Output of a DFT surrogate (not calculations):

Sr6Zn5Al in Cmmm was studied in ML-r2SCAN, where its reflectance (633 nm) equals 58.7 %. Within ML-r²SCAN+rVV10, trigonal YMg₃Ta₁₅Bi₅Pd₁₂ in P3m1, #156 is found to have an elastic constant (C11) of 216 GPa. triclinic Fe₇F₁₈ in P1̄, #2 was studied in ML-r²SCAN+U, where its hydrostatic bulk modulus equals 48 GPa. Within ML-r2SCAN, monoclinic Sc₁₂Fe₂Cu₃RuPt₆ in Cc, #9 is found to have a Debye temperature of 293 K.